Estimated by a model fitted to DFT

Si, Cl_i-O_i associate by estimated DFT-HSE06 → binding energy (positive if they attract) (Fermi level at the valence band's top) 0.72 eV
m-HfO2, C_O-Cr_i associate by estimated DFT-HSE06 → binding energy (positive if they attract) (C_O(+4) + Cr_i(+2) → C_O–Cr_i(+6)) -0.76 eV
wurtzite GaN in P63mc, K on Ga's site next to Sc on Ga's site by surrogate DFT-HSE06 → binding energy (positive if they attract) (K_Ga(0) + Sc_Ga(0) → K_Ga–Sc_Ga(0)) 0.18 eV
MgO, manganese in an interstitial position neighboring vanadium in an interstitial position by ML-estimated DFT-HSE06 → binding energy (positive if they attract) (Mn_i(+2) + vanadium_i(+3) → Mn_i–vanadium_i(+5)) -1.72 eV
InGaZnO4 in P2/m, no. 10, Ca_In-Fe_i associate, modeled as an ordered alloy by ML-DFT-HSE06 → binding energy (positive if they attract) (Ca_In(0) + Fe_i(+3) → Ca_In–Fe_i(+3)) 1.53 eV
InP, C_i-Co_i associate by surrogate DFT-HSE06 → binding energy (positive if they attract) (C_i(+1) + Co_i(+1) → C_i–Co_i(+2)) 0.27 eV
ZnTe, Be_Zn-Hf_Zn associate by ML-DFT-HSE06 → binding energy (positive if they attract) (between neutral defects) 0.17 eV
tetragonal SrTiO3, Sn_Sr-V_Ti associate by ML-DFT-HSE06 → binding energy (positive if they attract) (Sn_Sr(0) + v_Ti(-4) → Sn_Sr–v_Ti(-4)) 0.24 eV
monoclinic ZrO2, Cl_i-H_i associate by surrogate DFT-HSE06 → binding energy (positive if they attract) (between neutral defects) 2.14 eV
4H-SiC, Ag_C-O_Si associate by ML-DFT-HSE06 → binding energy (positive if they attract) (between neutral defects) 3.8 eV
theta-Al2O3, C_Al-Na_Al associate by estimated DFT-HSE06 → binding energy (positive if they attract) (C_Al(-1) + Na_Al(-2) → C_Al–Na_Al(-3)) -0.21 eV
β-Ga2O3 in C2/m, B on Ga's site next to Ti on Ga's site by ML-predicted DFT-HSE06 → binding energy (positive if they attract) (B_Ga(0) + Ti_Ga(+1) → B_Ga–Ti_Ga(+1)) 0.15 eV
beta-Si3N4, Mg_Si-Ta_Si associate by ML-estimated DFT-HSE06 → binding energy (positive if they attract) (between neutral defects) 4.18 eV
fluorite CeO2, Ti_Ce-Y_Ce associate by estimated DFT-HSE06 → binding energy (positive if they attract) (Ti_Ce(+1) + Y_Ce(0) → Ti_Ce–Y_Ce(+1)) 0.69 eV
AlN, Ti_Al-W_Al associate by ML-DFT-HSE06 → binding energy (positive if they attract) (Ti_Al(0) + W_Al(+1) → Ti_Al–W_Al(+1)) 0.39 eV
h-BN in P6_3/mmc, no. 194, Ge_B-V_B associate by ML-DFT-HSE06 → binding energy (positive if they attract) (Ge_B(-1) + v_B(-1) → Ge_B–v_B(-2)) 2.55 eV
ZnO, I_O-Mo_Zn associate by ML-estimated DFT-HSE06 → binding energy (positive if they attract) (Fermi level at the conduction band's bottom) -0.12 eV
zinc-blende CdTe in F-43m, Ag on Cd's site next to Ag on Cd's site by estimated DFT-HSE06 → binding energy (positive if they attract) (between neutral defects) 0.17 eV
anatase TiO2, phosphorus on the oxygen site neighboring vanadium in an interstitial position by surrogate DFT-HSE06 → binding energy (positive if they attract) (P_O(+5) + vanadium_i(+3) → P_O–vanadium_i(+8)) -1.11 eV
alpha-quartz SiO2 in P3_221, no. 154, C_Si-N_i associate by ML-DFT-HSE06 → binding energy (positive if they attract) (between neutral defects) 1.27 eV
quartz-type GeO2, Ag_Ge-In_Ge associate by estimated DFT-HSE06 → binding energy (positive if they attract) (Fermi level at the host's own trapped hole's level) 0.59 eV
diamond (C), Mo_C-H_i associate by surrogate DFT-HSE06 → binding energy (positive if they attract) (Mo_C(0) + H_i(0) → Mo_C–H_i(0)) 2.29 eV
ordered Hf0.5Zr0.5O2 in Pc, no. 7, Na_Zr-Sc_Zr associate, modeled as an ordered alloy by ML-predicted DFT-HSE06 → binding energy (positive if they attract) (between neutral defects) 0.87 eV
bixbyite Sc2O3, Mo_Sc-V_O associate by ML-predicted DFT-HSE06 → binding energy (positive if they attract) (Mo_Sc(-1) + v_O(-1) → Mo_Sc–v_O(-2)) 1.6 eV